Machine-learning estimates, not calculations

bixbyite In2O3, In-site W with an adjacent In vacancy in charge state -3 by ML-HSE06 → migration barrier 2.94 eV
HfZrO4 [Pc], Ti at a Zr site beside substitutional Ca on the Zr sublattice, an ordered alloy by ML-predicted HSE06 (remark: shallow levels aren't counted) → location of ε(0/-2) above the valence band edge 1.26 eV
HfO2 [Pca21], Be_Hf-Li_i pair by estimated HSE06 → binding energy (positive if they attract) (Be_Hf(+1) + Li_i(+1) → Be_Hf–Li_i(+2)) 1 eV
wurtzite AlN [P63mc], Re_Al-V_N complex by ML-predicted HSE06 → binding energy of the pair in charge state +3 -0.88 eV
C [Fd-3m], -1 state of Ag_C bound to a nearest-neighbour C vacancy, diamond-cubic by surrogate r2SCAN → migration enthalpy 8.96 eV
4H-SiC, interstitial K with a single O atom replacing C as its nearest neighbour by ML-HSE06 (remark: shallow levels aren't counted) → ε(+1/-1) measured down from the conduction band edge 0.01 eV
monoclinic ZrO2 [P21/c], Sc_Zr-Cl_i pair by estimated HSE06 → binding energy (positive if they attract) (Fermi level at the conduction band's bottom) 0.17 eV
silicon, Bi on Si's site next to interstitial Mn by ML-predicted HSE06 → binding energy for E_F pinned at mid-gap -0.16 eV
ZnO [P63mc], migration of interstitial indium, wurtzite, charge +3 by ML-predicted HSE06 → migration barrier 1.17 eV
α-quartz SiO2, nearest-neighbour pair of P at a site normally held by O and the V_O defect by ML-estimated HSE06 → defect-pair binding energy for P_O(0) + v_O(0) → P_O–v_O(0) 1.14 eV
orthorhombic Si2N2O, F_N-K_Si pair by ML-HSE06 (remark: shallow levels aren't counted) → CBM-referenced depth of ε(+1/0) 4.7 eV
Ga2O3 [C2/m], Te interstitial with charge +6, β-phase by ML-estimated HSE06 → activation energy for migration 2.43 eV